Rough figures, taken from calculations and perturbed at random

IGZO (space group P2/m), Sn<sub>i</sub> migration, ordered crystalline, q = +4 by approximate HSE06 (remark: In r2SCAN a form with the displaced host atom further from the guest, or the host further rearranged, lies up to 0.9 eV below the lowest compact form) → [0 1 0] migration barrier 1.67 eV
germanium dioxide (space group P3<sub>1</sub>21), Ag<sub>i</sub> migration, α-quartz, q = +1 by approximate r2SCAN → [0 0 1] migration barrier 0.03 eV
yttrium oxide (space group Ia-3), Zn<sub>i</sub> migration, bixbyite, q = 0 by approximate r2SCAN (remark: In r2SCAN a form with the displaced host atom further from the guest, or the host further rearranged, lies up to 0.4 eV below the lowest compact form) → migration barrier for 3D percolation 0.2 eV
InGaAs<sub>2</sub> (space group P-4m2), Ru<sub>i</sub> migration, ordered zinc-blende, q = +1, unpaired electrons: 1 by approximate r2SCAN (remark: The search reached its limit of time before it had tried every likely hop, so a lower path is likelier than usual) → migration barrier in the (0 0 1) plane 0.73 eV
ruthenium, Vac<sub>Ru</sub>-mediated W<sub>Ru</sub> diffusion by approximate r2SCAN → migration barrier for 3D percolation 2.36 eV
indium phosphide, Vac<sub>In</sub>-mediated Ga<sub>In</sub> diffusion, q = -3 by approximate r2SCAN → migration barrier for 3D percolation 1.95 eV
boron arsenide (space group F-43m), Cr<sub>i</sub> migration, zinc-blende, q = 0 by approximate HSE06 (remark: At the highest saddle the closed shell isn't the lowest electronic state; If the spin changes on the way, to 4 unpaired electrons, the barrier in r2SCAN could be as low as 1.86 eV; If the spin changes on the way, to 4 unpaired electrons, the barrier in HSE06 could be as low as 1.51 eV; If the spin changes on the way, to 2 unpaired electrons, the barrier in r2SCAN in the smaller cell could be as low as 2.58 eV) → migration barrier for 3D percolation 3.34 eV
tungsten diselenide (space group P6<sub>3</sub>/mmc), Si<sub>i</sub> migration, bulk 2H, q = +2 by approximate HSE06 → migration barrier in the (0 0 1) plane 1.48 eV
zirconia (space group P2<sub>1</sub>/c), Ca<sub>i</sub> migration, monoclinic, q = +2 by approximate HSE06 → migration barrier in the (-1 0 2) plane 2.26 eV
YAG (space group Ia-3d), interstitial vanadium diffusion, garnet, q = +4, unpaired electrons: 1 by approximate r2SCAN (remark: In r2SCAN a form with the displaced host atom further from the guest, or the host further rearranged, lies up to 0.2 eV below the lowest compact form) → migration barrier for 3D percolation 1.28 eV
copper, Vac<sub>Cu</sub>-mediated Zr<sub>Cu</sub> diffusion by approximate r2SCAN → migration barrier for 3D percolation 0.99 eV
molybdenum, Vac<sub>Mo</sub>-mediated Mg<sub>Mo</sub> diffusion by approximate r2SCAN → migration barrier for 3D percolation 1.25 eV
zinc telluride, Si<sub>i</sub> migration, q = +2 by approximate HSE06 → migration barrier for 3D percolation 1.07 eV
CaF2 (space group Fm-3m), Na migration by the vacancy mechanism, fluorite-type, on Ca's site, paired with a vacancy of Ca, charge -3 by approximate r2SCAN (remark: The guest and the vacancy have formal charges of one sign, so they may repel, and be kept together only by the definition) → migration barrier for 3D percolation 2.09 eV
carbon (space group Fd-3m), N<sub>i</sub> migration, diamond-cubic, q = 0, unpaired electrons: 1 by approximate r2SCAN → migration barrier for 3D percolation 2.1 eV
W (space group Im-3m), Ru migration by the vacancy mechanism, bcc, on W's site, paired with a vacancy of W by approximate r2SCAN → migration barrier for 3D percolation 1.7 eV